{"formula": "Si₀.₈₂C₀.₁₈ glass (mass density 2.161 g cm⁻³)", "xc": "ML-r2SCAN+rVV10", "remark": "a learned potential made the glass", "formation energy [eV/atom]": 0.35}
{"formula": "As₄₉Sb₂₇Zr₂₄ glass", "xc": "ML-r2SCAN+rVV10", "remark": "a learned potential made the glass", "formation energy [eV/atom]": -0.37}
{"formula": "amorphous Hf76Ba13Si11 oxide", "xc": "ML-r2SCAN+rVV10", "remark": "a learned potential made the glass", "formation energy [eV/atom]": -3.62}
{"formula": "SiO₂-Al₂O₃-La₂O₃-Ta₂O₅ glass (19.7 mol% Al₂O₃, 19 mol% La₂O₃ and 7.3 mol% Ta₂O₅, balance SiO₂)", "xc": "ML-r2SCAN+rVV10", "remark": "a learned potential made the glass", "formation energy [eV/atom]": -3.28}
{"formula": "Al₀.₈₁Te₀.₁₉O₁.₅₉₅ glass", "xc": "ML-r2SCAN+rVV10", "remark": "a learned potential made the glass", "formation energy [eV/atom]": -2.76}
{"formula": "Si₀.₇₃B₀.₂₇ glass (mass density 2.525 g cm⁻³)", "xc": "ML-r2SCAN+rVV10", "remark": "a learned potential made the glass", "formation energy [eV/atom]": 0.31}
{"formula": "As₇Ge₂₄Se₅₁Te₁₈ glass", "xc": "ML-r2SCAN+rVV10", "remark": "a learned potential made the glass", "formation energy [eV/atom]": -0.11}
{"formula": "Y₂O₃-HfO₂-Al₂O₃-SiO₂ glass (29 mol% Y₂O₃, 15.9 mol% Al₂O₃ and 15.9 mol% SiO₂, balance HfO₂)", "xc": "ML-r2SCAN+rVV10", "remark": "a learned potential made the glass", "formation energy [eV/atom]": -3.61}